Estimates from a network trained on simulations for possibly hypothetical materials (not calculations).

| Crystal | Space group | System | Theory | Remark | Transition level above valence band (+1/0) [eV] |
|---|---|---|---|---|---|
| CaSb$_3$O$_{13}$P$_3$ | P2$_1$/m | P interstitial | ML-HSE06 | further charges may be stable | 2.89 |